Estimated by a model fitted to DFT

According to estimated r2SCAN+rVV10, the CoB(001)/LaSn₃(111) interface has a work of separation of 2.8 J/m². According to estimated r2SCAN+rVV10, P42/mnm IrO2(110) on Im-3m V(110) has a work of separation of 5.64 J/m².